Calculated results with some random noise added

approximate HSE06 run on monoclinic ZrO2 in P21/c, vacancy of O next to a vacancy of Zr (remark: v_Zr can rearrange into a lower defect) finished: pairing energy for (V_O-V_Zr) (q = -2) formed from V_O (q = +2) + V_Zr (q = -4) (isolated defects minus complex) = 2.62 eV